Estimated by a model fitted to DFT

According to estimated r²SCAN+rVV10, a hexagonal indium nitride (101̄0)/cubic rubidium telluride (110) stack has a work of separation of 0.97 J/m².
At the estimated r²SCAN+rVV10 level, a CaCu5-type ThIr₅(112̄1)/tetragonal copper zinc germanium selenide (101) stack (remark: this method failed a lab check: work of separation) shows a work of separation of 2.98 J/m².
At the estimated r²SCAN+rVV10 level, the ruthenium aluminide (110)/PtCoO₂(112̄0) interface (remark: this method has passed no lab check, and failed one on pairs that react) shows a work of separation of 3.01 J/m².
At the estimated r²SCAN+rVV10 level, the CuPd(110)/C-terminated Ti₃AlC(111) interface (remark: this method has passed no lab check, and failed one on pairs that react) shows a work of separation of 3.82 J/m².
According to estimated r²SCAN+rVV10, a monoclinic CuAl(001)/cubic lead fluoride (110) stack (remark: this method failed a lab check: work of separation) has a work of separation of 1.03 J/m².
According to estimated r²SCAN+rVV10, P63/mmc PtSn(10-10) on Pm-3m SrHg(110) has a work of separation of 2.02 J/m².
At the estimated r²SCAN+rVV10 level, the copper(001)/calcium stannate (001) interface (remark: this method failed a lab check: a work of adhesion's change between two substrates) shows a work of separation of 1.52 J/m².
According to estimated r²SCAN+rVV10, R-3m RbHoSe2(0001) on R-3m Cs2O(0001) has a work of separation of 0.45 J/m².
According to estimated r²SCAN+rVV10, a L12 NbRh₃(110)/hexagonal LaZn₅(0001) stack has a work of separation of 3.92 J/m².
At the estimated r²SCAN+rVV10 level, Pm-3m VTc(110) on Cmcm HfGe2(021) shows a work of separation of 3.54 J/m².
At the estimated r²SCAN+rVV10 level, a cubic lanthanum tristannide (110)/orthorhombic perovskite barium titanate (010) stack (remark: this method failed a lab check: work of separation) shows a work of separation of 1.23 J/m².
At the estimated r²SCAN+rVV10 level, Pa-3 RuS2(100) on Fd-3m La2Sn2O7(100) shows a work of separation of 1.19 J/m².
At the estimated r²SCAN+rVV10 level, Pm-3m NbIr3(100) on Fd-3m MgIn2S4(100) (remark: this method failed a lab check: work of separation) shows a work of separation of 2.52 J/m².
At the estimated r²SCAN+rVV10 level, a face-centered cubic nickel(110)/perovskite neodymium gallate (001) stack (remark: this method failed a lab check: work of separation) shows a work of separation of 2 J/m².
At the estimated r²SCAN+rVV10 level, Pm-3n Nb3Te(110) on Pna21 CdP2(110) (remark: this method failed a lab check: work of separation) shows a work of separation of 3.37 J/m².
According to estimated r²SCAN+rVV10, Fm-3m NiO(100) on I4/mmm Rb2HgO2(110) has a work of separation of 0.68 J/m².
At the estimated r²SCAN+rVV10 level, a cubic TiRu(110)/rhombohedral antimony(0001) stack shows a work of separation of 2.2 J/m².
At the estimated r²SCAN+rVV10 level, a tetragonal dimolybdenum nitride (001)/trigonal SrZn₂P₂(0001) stack (remark: this method failed a lab check: work of separation) shows a work of separation of 1.62 J/m².
According to estimated r²SCAN+rVV10, a tetragonal iron platinum (001)/L21 Co₂MnSn(111) stack has a work of separation of 4.97 J/m².
According to estimated r²SCAN+rVV10, a body-centered cubic lithium(100)/orthorhombic aluminum titanate (010) stack (remark: this method failed a lab check: work of separation) has a work of separation of 1.54 J/m².
At the estimated r²SCAN+rVV10 level, a Co2Si-type dinickel germanide (001)/rhombohedral magnesium titanate (011̄2) stack (remark: this method failed a lab check: work of separation) shows a work of separation of 1.5 J/m².
At the estimated r²SCAN+rVV10 level, a rhombohedral gallium oxide (011̄2)/tetragonal calcium molybdate (001) stack shows a work of separation of 1.61 J/m².
According to estimated r²SCAN+rVV10, an orthorhombic V₃B₄(001)/L12 trinickel silicide (110) stack has a work of separation of 5.44 J/m².
At the estimated r²SCAN+rVV10 level, a hexagonal technetium(101̄0)/tetragonal barium calcium tungstate (110) stack (remark: this method failed a lab check: work of separation) shows a work of separation of 1.91 J/m².
At the estimated r²SCAN+rVV10 level, a MAX-phase Ti₂GaN(0001)/anti-ThCr2Si2-type Gd₂BiO₂(001) stack shows a work of separation of 3.28 J/m².
At the estimated r²SCAN+rVV10 level, Fm-3m Cs2PtCl6(111) on P63mc InN(0001)A shows a work of separation of 0.82 J/m².
According to estimated r²SCAN+rVV10, P63/mmc Ho(10-10) on Im-3m Nb(110) has a work of separation of 3.28 J/m².
At the estimated r²SCAN+rVV10 level, C2/m TaAs2(20-1) on I4/mcm TiSb2(101) shows a work of separation of 1.77 J/m².
According to estimated r²SCAN+rVV10, a tetragonal zirconium dihydride (101)/tetragonal niobium phosphide (103) stack has a work of separation of 2.51 J/m².
At the estimated r²SCAN+rVV10 level, an orthorhombic vanadium monoboride (010)/monoclinic HgCdO₂(100) stack (remark: this method failed a lab check: work of separation) shows a work of separation of 3.21 J/m².
According to estimated r²SCAN+rVV10, a monoclinic indium niobate (110)/yellow thallium iodide (001) stack has a work of separation of 0.55 J/m².
According to estimated r²SCAN+rVV10, an orthorhombic hafnium monosilicide (001)/hexagonal cobalt(101̄1) stack has a work of separation of 3.45 J/m².